compound & space group & method & ionisation energy [eV] \\
\hline
Al2CdSiAs4(110) surface & No. 31 & ML-r2SCAN & 5.4 \\